Approximate values: calculated results with some random noise added.

Method: approximate r²SCAN with hybrid band edges; property: electron barrier; structure: the Hf2Lu2O7–4H-SiC interface (remark: a learned potential made the glass; this method failed a lab check: barrier for electrons); value: 0.58 eV.
Modelling Pt7Cu on Si(111) (remark: this method failed its lab check) with approximate r²SCAN with HSE06 band edges, one finds that the electron barrier is about 0.54 eV.
At the approximate r²SCAN+rVV10 with HSE06 band edges level, the electron barrier for SrO(001) covered by Cd(0001) is 2.19 eV.
The predicted electron barrier for a film of Rh(110) on Te(10-10) (remark: this method failed a lab check: a barrier's change between two metals on one substrate), using approximate r²SCAN+rVV10 with HSE06 band edges, is 0.31 eV.
The value we adopt for the approximate r²SCAN with HSE06 band edges electron barrier of a HfNi2Si2 contact on GaP(100) (remark: this method failed its lab check) is 0.87 eV.
Here the electron barrier for a film of Ta5N6(10-10) on In2O3(100) (remark: this method failed a lab check: a barrier's change between two metals on one substrate) is given by approximate r²SCAN+rVV10 with HSE06 band edges as -0.2 eV.
Our approximate r²SCAN with HSE06 band edges estimate of the electron barrier for a WSi2 contact on F-terminated diamond(110) (remark: this method failed its lab check) is 1.04 eV.
